Machine-learning estimates, not calculations

[surrogate r2SCAN+rVV10] RuAs₂ (010)/AlN (0001)A stack: work of separation = 2.4 J/m²